Surrogate-model predictions

Li(110)/ZnGa₂O₄(001) by ML-estimated r²SCAN+rVV10 (remark: this method failed a lab check: a work of adhesion's change between two substrates) -> interfacial work of separation 2.09 J/m^2
ScTe(101̄0) [P6₃/mmc]/Re(101̄0) [P6₃/mmc] by ML-estimated r²SCAN+rVV10 -> interfacial work of separation 1.76 J/m^2
BiGaO₃(001) [Pcca]/HfO₂(010) [Pbca] by ML-estimated r²SCAN+rVV10 -> interfacial work of separation 2.17 J/m^2
PtTe(0001) [R3̄m]/BaTiSi₃O₉(0001) [P6̄c2] by ML-estimated r²SCAN+rVV10 (remark: this method failed a lab check: work of separation) -> interfacial work of separation 0.41 J/m^2